amorphous Si10Ge18Te57Se15 by an ML model of a learned potential => dens. 4.77 g cm⁻³